Predictions of a model fitted to DFT for possibly hypothetical materials.

- Sr2CaAl2As4 [C2/m], at 300 K: ML-r2SCAN+rVV10 κ_lat without phonon-isotope scattering 3.1 W m-1 K-1
- andalusite (Al2SiO5), temperature: 300: ML-r2SCAN average LTC at room temperature excluding isotope scattering, from r2SCAN Boltzmann transport calculations 12 W m-1 K-1
- Sr(VO)2(AsO4)2 [Fdd2, no. 43], at T = 300 K: ML-r2SCAN+U κ_lat without phonon-isotope scattering 3 W m-1 K-1
- La6Cu3Os2RuO18 [P21/c, no. 14], at T = 300 K: ML-r2SCAN κ_lat without phonon-isotope scattering 2.8 W m-1 K-1
- LiGaSe2 [Pna21, no. 33], at T = 300 K: ML-r2SCAN κ_lat without phonon-isotope scattering 8 W m-1 K-1
- Ba2Cu2ZrSe5 [C2/m, no. 12], at T = 300 K: ML-r2SCAN κ_lat without phonon-isotope scattering 1.4 W m-1 K-1
- Zr2Pt2GaAs [I-42d, no. 122], at T = 300 K: ML-r2SCAN κ_lat without phonon-isotope scattering 11 W m-1 K-1
- Cu2MgSn3S8 [R-3m, no. 166], at T = 300 K: ML-r2SCAN κ_lat without phonon-isotope scattering 5 W m-1 K-1
- Ag2InBSe4 [I-4, no. 82]: ML-r2SCAN average LTC at room temperature excluding isotope scattering, from r2SCAN Boltzmann transport calculations 0.5 W m-1 K-1
- Mg5I2O12 [R-3, no. 148], temperature: 300: ML-r2SCAN average LTC at room temperature excluding isotope scattering, from r2SCAN Boltzmann transport calculations 8 W m-1 K-1
- Ba7Ca7Mg3Ag14As16 [P-3m1], at 300 K: ML-r2SCAN κ_lat without phonon-isotope scattering 0.9 W m-1 K-1
- MnZrO4·H2O [C2/c, no. 15], at T = 300 K: ML-r2SCAN+U κ_lat without phonon-isotope scattering 6 W m-1 K-1
- LiTaOsSi [F-43m, no. 216], at T = 300 K: ML-r2SCAN κ_lat without phonon-isotope scattering 26 W m-1 K-1
- YFe3IrAs12 [R-3, no. 148], temperature: 300: ML-r2SCAN average LTC at room temperature excluding isotope scattering, from r2SCAN Boltzmann transport calculations 1.7 W m-1 K-1
- SnPS [Pnna, no. 52], at T = 300 K: ML-r2SCAN+rVV10 κ_lat without phonon-isotope scattering 4 W m-1 K-1
- GdGaSn2O7 [P21/c, no. 14], at T = 300 K: ML-r2SCAN κ_lat without phonon-isotope scattering 5 W m-1 K-1
- Ti4SiGe2Os5Pd [Cm, no. 8], temperature: 300: ML-r2SCAN average LTC at room temperature excluding isotope scattering, from r2SCAN Boltzmann transport calculations 13 W m-1 K-1
- KLiReH9 [Pnma, no. 62], at T = 300 K: ML-r2SCAN κ_lat without phonon-isotope scattering 1.4 W m-1 K-1
- ordered Zn0.125Cd0.875Te0.75S0.25 [Iba2, no. 45]: ML-r2SCAN average LTC at room temperature excluding isotope scattering, from r2SCAN Boltzmann transport calculations 3.0 W m-1 K-1
- PdTiMoO6 [C2/c, no. 15], at T = 300 K: ML-r2SCAN κ_lat without phonon-isotope scattering 5 W m-1 K-1
- Al9Sn2O16(ScO3) [Cm, no. 8]: ML-r2SCAN average LTC at room temperature excluding isotope scattering, from r2SCAN Boltzmann transport calculations 14 W m-1 K-1
- gadolinite (Y2Be2FeSi2O10), at T = 300 K: ML-r2SCAN+U κ_lat without phonon-isotope scattering 7 W m-1 K-1
- BaSeO3 [C2/m, no. 12], at T = 300 K: ML-r2SCAN κ_lat without phonon-isotope scattering 1.3 W m-1 K-1
- Mg3Zr2Ti2Hg3O14 [Pnma], temperature: 300: ML-r2SCAN average LTC at room temperature excluding isotope scattering, from r2SCAN Boltzmann transport calculations 1.9 W m-1 K-1
- NaScTe2 [R-3m, no. 166], temperature: 300: ML-r2SCAN average LTC at room temperature excluding isotope scattering, from r2SCAN Boltzmann transport calculations 2.7 W m-1 K-1
- In2AlTe3 [C2/m], temperature: 300: ML-r2SCAN average LTC at room temperature excluding isotope scattering, from r2SCAN Boltzmann transport calculations 2.7 W m-1 K-1
- Ni2Sn2TeSeO12 [Pc, no. 7], at T = 300 K: ML-r2SCAN+U κ_lat without phonon-isotope scattering 10 W m-1 K-1
- CuAl3O6 [P-3m1, no. 164]: ML-r2SCAN average LTC at room temperature excluding isotope scattering, from r2SCAN Boltzmann transport calculations 25 W m-1 K-1
- CuZnAlTe3 [Cm, no. 8]: ML-r2SCAN+rVV10 average LTC at room temperature excluding isotope scattering, from r2SCAN Boltzmann transport calculations 11 W m-1 K-1
- Li6CdO4 [P42/nmc, no. 137], at T = 300 K: ML-r2SCAN κ_lat without phonon-isotope scattering 4 W m-1 K-1
- CsGaSiGeAs2 [C2/c, no. 15], temperature: 300: ML-r2SCAN+rVV10 average LTC at room temperature excluding isotope scattering, from r2SCAN Boltzmann transport calculations 2.9 W m-1 K-1
- Ra3Eu2CaTe6 [C2/m], at 300 K: ML-r2SCAN+rVV10 κ_lat without phonon-isotope scattering 3 W m-1 K-1